Compound, Symmetry, Method, Remark, Predicted E_onset − E_g [eV]
LiBa4SbO7, P63mc, ML-r2SCAN shifted to the HSE06 gap, -, 0.433
K2ZrBi2O6, P-3m1, ML-r2SCAN shifted to the HSE06 gap, -, 0.323
Rb2TlAcF6, Fm-3m, ML-r2SCAN shifted to the HSE06 gap+SOC, -, 0.193
Tl2Fe5NiGe6O18, R-3, ML-r2SCAN+U+rVV10 shifted to the HSE06 gap, -, 0.196
K2PbS3, Cmc21, ML-r2SCAN shifted to the HSE06 gap, -, 0.097
RaMg(CO3)F2, P63/m, ML-r2SCAN shifted to the HSE06 gap, -, 0.438
Mg2GeI6, P-31m, ML-r2SCAN+rVV10 shifted to the HSE06 gap, -, 0.129
LaAgOS, Pcca, ML-r2SCAN shifted to the HSE06 gap, -, 0.163
La5Mo2O12, C2/m, ML-r2SCAN+U shifted to the HSE06 gap, -, 0.219
SmGdCu2O2S2, P4mm, ML-r2SCAN shifted to the HSE06 gap, 4f levels left out, 0.060
K2RhAgH6, P-3m1, ML-r2SCAN shifted to the HSE06 gap, -, 0.270
CsNa2TeCl, Cmcm, ML-r2SCAN+rVV10 shifted to the HSE06 gap, -, 0.182